Compound & Space group & Functional & Result \\
\hline
FeZn$_{3}$(CO$_{3}$)$_{4}$ & C2, #5 & ML-HSE & optical permittivity ε$_{opt}$ 3.1 \\
W$_{3}$Se$_{2}$S$_{4}$ & P-6m2, #187 & ML-HSE & optical permittivity ε$_{opt}$ 10 \\
Ba$_{4}$YAsO$_{8}$ & Cmmm, #65 & ML-HSE & optical permittivity ε$_{opt}$ 3.8 \\
ordered Ba$_{0.5}$Ca$_{0.5}$Te$_{2}$ & P4/nbm, #125 & ML-r2SCAN and r2SCAN+rVV10 & optical permittivity ε$_{opt}$ 9 \\
Ag3Bi3ZrS8 & R-3m & ML-r²SCAN & r2SCAN-calculated ε$_{inf}$ 13 \\
CeV$_{2}$O$_{6}$(IO$_{3}$) & Pbcm, #57 & ML-PBEsol+U & optical permittivity ε$_{opt}$ 5.2 \\
CdHfO3 & R-3 & ML-PBE0 & optical permittivity ε$_{opt}$ 4.0 \\
SrYCuS$_{3}$ (strontium yttrium copper sulfide) & Cmcm, #63 & ML-HSE06, on the structure from r2SCANh & HSE06 electronic dielectric constant 5.5 \\